Calculated results with some random noise added

According to approximate HSE06, a substitutional Zn impurity at the Sn site neighboring a substitutional Nb impurity at the Sn site in rutile tin dioxide (No. 136) has a (0/1-) CTL below the CBM of 1.34 eV.

According to approximate HSE06, a N-site vacancy neighboring a substitutional Ge impurity at the Al site in wurtzite aluminum nitride has a donor ionization energy (1+/0) of 2.25 eV.

At the approximate HSE06 level, a Ga antisite on the As site neighboring an As antisite on the Ga site in zincblende gallium arsenide (No. 216) shows a donor ionization energy (1+/0) of 0.88 eV.

At the approximate HSE06 level, a substitutional W impurity at the Hf site neighboring a substitutional Sc impurity at the Hf site in monoclinic hafnia shows a donor ionization energy (1+/0) of 2.35 eV.

According to approximate HSE06, a substitutional N impurity at the O site neighboring a substitutional Ga impurity at the Hf site in HfZrO₄ (HZO) (No. 7) (ordered alloy) has a (1+/2-) CTL below the CBM of 3.29 eV.

According to approximate HSE06, an interstitial Cr atom neighboring a substitutional Au atom in silicon-I has a (0/1-) CTL below the CBM of -0.39 eV.

At the approximate HSE06 level, a substitutional W impurity at the In site neighboring a substitutional N impurity at the O site in bixbyite indium(III) oxide shows a (4+/2+) CTL below the CBM of 1.99 eV.

According to approximate HSE06, a Si-site vacancy neighboring a substitutional C impurity at the Si site in beta-silicon nitride (remark: the host may rearrange around C_Si–v_Si(-1); C_Si–v_Si can rearrange into a lower defect) has a (0/1-) CTL below the CBM of 4.48 eV.

At the approximate HSE06 level, a Ga antisite on the Sb site neighboring a Ga antisite on the Sb site in gallium antimonide-I (remark: at or just beyond a band edge in HSE06) shows a (3-/4-) CTL below the CBM of -0.25 eV.

At the approximate HSE06 level, a substitutional S impurity at the O site in α-quartz silica shows a donor ionization energy (1+/0) of 6.46 eV.

At the approximate HSE06 level, a substitutional Si impurity at the Zr site neighboring a substitutional Mg impurity at the Zr site in baddeleyite (zirconium dioxide) (remark: some electrons of Mg_Zr–Si_Zr(-3) may be the host's own) shows a (2-/3-) CTL below the CBM of -0.4 eV.

According to approximate HSE06, a substitutional O impurity at the C site neighboring a substitutional Mg impurity at the Si site in 4H-silicon carbide (No. 186) (remark: at or just beyond a band edge in HSE06) has a (2+/1+) CTL below the CBM of 2.85 eV.

According to approximate HSE06, an interstitial H atom in c-boron nitride has a (0/1-) CTL below the CBM of 2 eV.

At the approximate HSE06 level, a substitutional Y impurity at the Al site neighboring a substitutional Ti impurity at the Al site in alpha-aluminum oxide shows a (1-/2-) CTL below the CBM of 0 eV.